# Approximate values from a learned model

Calculations on tetragonal Ag8Bi7RuF32 (I4/mmm) with ML-r²SCAN shifted to the HSE06 gap yield a ν_d of 32.6. With ML-r²SCAN+rVV10 shifted to the HSE06 gap, we obtain for monoclinic PmP2O6Br (C2/m) a ν_d of 51.8. Calculations on InAsF6 (Pbam) with ML-r²SCAN+rVV10 with independent particles and HSE06's gap yield a ν_d of 29.7. With ML-r²SCAN shifted to the HSE06 gap, we obtain for Zr(Te2O5)(TeO4) (Cc) a ν_d of 23.9. Calculations on triclinic MgMn3O10 (P1) with ML-r²SCAN+U+rVV10 shifted to the HSE06 gap yield a ν_d of 15.9. Calculations on NdVSO7 (C2221) with ML-r²SCAN shifted to the HSE06 gap yield a ν_d of 27.1. With ML-r²SCAN shifted to the HSE06 gap, we obtain for cubic MgHfF6 (Fm-3m) a ν_d of 96. Calculations on monoclinic C9H14Te4S4 (P21) with ML-r²SCAN+rVV10 shifted to the HSE06 gap yield a ν_d of 6.5. With ML-r²SCAN shifted to the HSE06 gap+SOC, we obtain for rhombohedral Cd3UO6 (R-3) a ν_d of 22.0. With ML-r²SCAN shifted to the HSE06 gap, we obtain for AuScSe2 (R-3m) a ν_d of 7.8. With ML-r²SCAN shifted to the HSE06 gap, we obtain for Na3HfCl7 (Cm) a ν_d of 34.8. With ML-r²SCAN+rVV10 shifted to the HSE06 gap, we obtain for monoclinic B4O2Cl2N2 (P21/c) a ν_d of 53.3. With ML-r²SCAN shifted to the HSE06 gap+SOC, we obtain for hexagonal RbPb(CO3)F (P-6m2) a ν_d of 25.4. Calculations on monoclinic Cu2(OH)3Br (C2/m) with ML-r²SCAN shifted to the HSE06 gap yield a ν_d of 18.6. Calculations on Ca4FeAsO8 (Cmmm) with ML-r²SCAN+U shifted to the HSE06 gap yield a ν_d of 27.4. Calculations on monoclinic CaAg2CoF6 (P21/c) with ML-r²SCAN+U shifted to the HSE06 gap yield a ν_d of 48.1. With ML-r²SCAN+rVV10 shifted to the HSE06 gap, we obtain for cubic Cs2AgScCl6 (Fm-3m) a ν_d of 34.0. With ML-r²SCAN shifted to the HSE06 gap, we obtain for AgLaF4 (I4/mcm) a ν_d of 66. Calculations on monoclinic Ca3CuH6Se7O21 (Cc) with ML-r²SCAN shifted to the HSE06 gap yield a ν_d of 49.7. Calculations on triclinic NaTl2HfBr6 (P-1) with ML-r²SCAN+U+rVV10 shifted to the HSE06 gap yield a ν_d of 15.1. Calculations on AgSrPO4 (P-1) with ML-r²SCAN shifted to the HSE06 gap yield a ν_d of 49.0. With ML-r²SCAN shifted to the HSE06 gap, we obtain for SCO3 (R-3c) a ν_d of 29.3. With ML-r²SCAN+U shifted to the HSE06 gap, we obtain for orthorhombic TlBiMo2O8 (Pnma) a ν_d of 18.8. Calculations on monoclinic Sr6Te5S (C2/m) with ML-r²SCAN+rVV10 shifted to the HSE06 gap yield a ν_d of 10.6. With ML-r²SCAN shifted to the HSE06 gap, we obtain for monoclinic Ag2In2Se3S (C2) a ν_d of 8.3. Calculations on orthorhombic CsSrScF6 (Imma) with ML-r²SCAN shifted to the HSE06 gap yield a ν_d of 86. Calculations on Rb2PbTeO6 (R3) with ML-r²SCAN shifted to the HSE06 gap yield a ν_d of 18.4. With ML-r²SCAN+U shifted to the HSE06 gap, we obtain for Zn2FeAlO5 (Pnma) a ν_d of 20.6. Calculations on MgZnCu2O4 (P21/c) with ML-r²SCAN shifted to the HSE06 gap yield a ν_d of 9.6. With ML-r²SCAN shifted to the HSE06 gap, we obtain for tetragonal AgI3O8 (I-4) a ν_d of 21.9. With ML-r²SCAN+rVV10 shifted to the HSE06 gap, we obtain for Sr2Cu2CoO2Se2 (I4/mmm) a ν_d of 10.8. Calculations on tetragonal RbNaPrTaO5 (P4/nmm) with ML-r²SCAN shifted to the HSE06 gap yield a ν_d of 43.8.